Estimated by a model fitted to DFT

## diamond cubic silicon, N_Si–Ag_Si
estimated HSE results
Eb (energy released on pairing) for neutral defects: 1.88 eV